| Crystal | Space group | Theory | Remark | Result |
|---|---|---|---|---|
| Sr₃Al₂O₆ | No. 4 | ML-r²SCANh | without LO-TO splitting | highest zone-center phonon frequency 863 cm-1 |
| La₆YNpSb₃Te | No. 8 | ML-r²SCAN+rVV10 | - | shear modulus 28.7 GPa |